{"formula": "K2 S3", "sg": "#62", "case": "for T = 300 K", "xc": "ML-r2SCAN+rVV10", "isotope-pure lattice thermal conductivity (LTC) [W m-1 K-1]": 0.9}
{"formula": "Be1 Ge3 N6 Zn2", "sg": "#11", "case": "temperature: 300", "xc": "ML-r2SCAN meta-GGA", "mean κ_lat at 300 K with no phonon–isotope scattering (r2SCAN phonon BTE) [W m-1 K-1]": 36}